Estimated by a model fitted to DFT

cubic antiperovskite Ca₃PN(110) on tetragonal Si₃Ge(112) [diamond structure (110)]
functional: surrogate r2SCAN+rVV10
interface separation energy: 1.3 J/m^2

Fd-3m PrPt2(111) on P4/mmm TiAlN2(001) [rock salt (100)]
functional: surrogate r2SCAN+rVV10
interface separation energy: 2.2 J/m^2

P4/mmm BaNb4O6(001) on P63/mmc Sr(10-10)
functional: surrogate r2SCAN+rVV10
interface separation energy: 2.2 J/m^2

Pb(001) on RuO2(110) (rutile structure)
functional: surrogate r2SCAN+rVV10
remark: this method has passed no lab check, and failed one on pairs that react
work of interfacial separation per unit area: 1.4 J/m^2

hexagonal LaCu₂(101̄1) on tetragonal BiOCl(001)
functional: surrogate r2SCAN+rVV10
remark: this method failed a lab check: work of separation
interface separation energy: 0.7 J/m^2

Fd-3m YNi2(111) on P63/mmc Na3As(10-10)
functional: surrogate r2SCAN+rVV10
remark: this method failed a lab check: work of separation
interface separation energy: 1.5 J/m^2

P63/mmc V2AlC(10-10) on Fm-3m Xe(111)
functional: surrogate r2SCAN+rVV10
remark: this method failed a lab check: work of separation
interface separation energy: 0.1 J/m^2

orthorhombic NiSi(001) on trigonal Rb₂PtC₂(101̄0)
functional: surrogate r2SCAN+rVV10
remark: this method failed a lab check: work of separation
interface separation energy: 0.8 J/m^2

cubic SrHg(100) on cubic Mg₂Ge(111)
functional: surrogate r2SCAN+rVV10
remark: this method failed a lab check: work of separation
interface separation energy: 1.2 J/m^2

cubic VH₂(110) on 3C-Ag(110)
functional: surrogate r2SCAN+rVV10
interface separation energy: 2.3 J/m^2

hexagonal NdGa₂(101̄2) on B1 MgO(100)
functional: surrogate r2SCAN+rVV10
remark: this method failed a lab check: work of separation
interface separation energy: 0.9 J/m^2

I-42m Cu2CdSiTe4(110) on P42/mnm GeO2(100)
functional: surrogate r2SCAN+rVV10
interface separation energy: 0.4 J/m^2